Machine-learning estimates, not calculations

Within ML-r2SCAN+rVV10, P63/mmc InSe(0001) on Fd-3m C(111) is found to have a work of interfacial separation of 0.8 J m-2. Within ML-r2SCAN+rVV10, cubic V₃Si (110) on tetragonal FePd (101) is found to have a work of interfacial separation of 3.91 J m-2.